Estimates, from a fitted model

# ML-estimated Poisson's ratio ν
Ni2Ga2ZnTi | 0.29
GaFe2B2 [Cmmm, no. 65] | 0.25
DyFe0.8Nd2.2 | 0.31
Rh3O | 0.34
CuNi2B2 | 0.31
Al4Dy2Ca3BaO13 | 0.26
Sn4Cu | 0.34
Ba0.92Ni4Sb9.65Sn2.35 | 0.27
Ni0.85Co0.15 | 0.30
Sr0.5Ca0.5O | 0.23
Si2Mo5Ge | 0.28
Sc2Au | 0.32
SrNb3Bi3O13 | 0.23
GdNi2.4Mn0.6 | 0.32
Zn3Li6Si3As2P6 | 0.24
Y15C19 | 0.25